Formula; Space group; Method; Remark; Result
MnBiTeO6; P2_1/c; ML-PBEsol+U; -; high-frequency dielectric constant ε_∞ 5.92
Ag2GaCs4F7(1 0 0) surface; P4/nmm; ML-r2SCAN+rVV10; -; surface energy per unit area 0.32 J/m^2
WSrN3(0 0 1) surface; C2/m; ML-r2SCAN meta-GGA; -; valence band maximum below the vacuum level 2.93 eV
Bi7Sn22Zn28Ba14P; P-4m2; ML-r2SCAN, quasi-harmonic to first order; -; r²SCAN orientation-averaged coefficient of linear thermal expansion at 300 K 16.2 ppm/K
AlNiLiI6(2-1-16) surface; R3; ML-r2SCAN meta-GGA; -; valence band maximum below the vacuum level 6.30 eV
I-doped Co at 650 K; -; ML-r2SCAN meta-GGA; -; free energy of grain boundary segregation -1.27 eV
SbTeBr3; P-31c; ML-r2SCAN and r2SCAN+rVV10; -; high-frequency dielectric constant ε_∞ 6.45
GaSb/In0.875Ga0.125As0.875Sb0.125 on In0.0625Al0.4375Ga0.5As0.5Sb0.5(001); -; ML-HSE06 + spin-orbit coupling; this method failed a lab check; valence band offset ΔE_v (positive if lower in In0.875Ga0.125As0.875Sb0.125) 0.53 eV